Surrogate-model predictions

At the estimated HSE06 level, an Al–Cl defect pair (Al_Ga–Cl_i) in wurtzite gallium nitride (remark: shallow levels aren't counted) shows a (0/1+) CTL below the CBM of 0.83 eV.
According to ML-estimated HSE06, a Mn–Ti defect pair (Mn_Al–Ti_Al) in wurtzite aluminum nitride has an E_bind (energy released on pairing) for (Mn_Al–Ti_Al)′ formed from Mn_Al′ + Ti_Al^× of 0.3 eV.
At the ML-estimated HSE06 level, an In–La defect pair (In_Zr–La_Zr) in monoclinic zirconia shows an E_bind (energy released on pairing) for neutral pair from neutral constituents of 1.27 eV.
At the estimated r2SCAN level, Ru diffusing interstitially in cubic cuprous oxide (Cu2O) in Pn-3m (cuprite, doubly positive) shows a migration barrier of 0.96 eV.
According to ML-HSE06, a Cd–Nb defect pair (Cd_La–Nb_La) in rhombohedral lanthanum aluminate in R-3c has an E_bind (energy released on pairing) for (Cd_La–Nb_La)^•• formed from Cd_La^× + Nb_La^•• of 0.3 eV.
According to surrogate HSE06, a Ca–P defect pair (Ca_Ge–P_Ge) in diamond-cubic germanium (remark: shallow levels aren't counted) has a (1-/1+) CTL above the VBM of 0.09 eV.
At the ML-predicted HSE06 level, an As–Hf defect pair (As_O–Hf_Al) in theta-alumina shows an E_bind (energy released on pairing) for (As_O–Hf_Al)^•••• formed from As_O^••• + Hf_Al^• of -1.31 eV.
At the surrogate HSE06 level, Bi at a substitutional site adjacent to vanadium in an interstitial position in diamond cubic silicon shows an E_bind (energy released on pairing) for neutral pair from neutral constituents of 0.55 eV.
At the estimated HSE06 level, a Lu–vacancy defect pair (Lu_Y–V_O) in cubic yttrium oxide in Ia-3 (remark: shallow levels aren't counted) shows a (2-/1-) CTL above the VBM of 5.6 eV.
At the ML-HSE06 level, a Ga–Se defect pair (Ga_Zn–Se_O) in B4 zinc oxide shows an E_bind (energy released on pairing) for (Ga_Zn–Se_O)^• formed from Ga_Zn^• + Se_O^× of -0.05 eV.
At the surrogate HSE06 level, a C–S defect pair (C_S–S_Zn) in zinc-blende ZnS in F-43m (remark: shallow levels aren't counted) shows a (2-/1-) CTL above the VBM of 2.08 eV.
At the ML-estimated HSE06 level, a vacancy–vacancy defect pair (V_Ga–V_In) in monoclinic IGZO (InGaZnO4) in P2/m (atomically ordered alloy) shows an E_bind (energy released on pairing) for EF = Ev + Eg/2 of 0.78 eV.